Within ML-HSE06 hybrid DFT, NbO4RbTl2 (space group Imm2) is found to have a predicted band gap of 3.84 eV.
Within ML-HSE06 with spin–orbit coupling, the junction between Al0.75Ga0.25As and In0.1875Al0.8125As grown on Ge(110) (remark: this method failed a lab check) is found to have a VBO (Al0.75Ga0.25As relative to In0.1875Al0.8125As) of -0.05 eV.
glassy Si49C35O16 (at.%, density 2.699 g/cm³) was studied in ML-r2SCAN+rVV10 (remark: a learned potential made the glass), where its formation energy relative to the pure elements equals -0.44 eV atom⁻¹.
Within ML-HSE06 with spin–orbit coupling, the junction between In0.1875Al0.125Ga0.6875N and AlN grown on Al0.625Ga0.375N(10−10) (remark: this method failed a lab check) is found to have a CBO (AlN relative to In0.1875Al0.125Ga0.6875N) of 1.58 eV.